Formula, Symmetry, Case, Theory, Migration barrier [eV]
monoclinic MgV2O4, P21/c, "migration of the magnesium vacancy, ion charge: 2, path: the easiest", ML-r²SCAN+U on a learned potential's paths, 0.88